Surrogate-model predictions for known or invented materials.

We ran ML-r2SCAN on a neutral vacant As site in BaCoAs (P2₁3) (As-rich) and found that its formation energy E_f is 3.76 eV.
We ran ML-r²SCAN+rVV10 on glassy (HfO₂)₀.₇₁(ZrO₂)₀.₂₁(SiO₂)₀.₀₈ (remark: a learned potential made the glass) and found that its mass density is 8.11 g/cm3.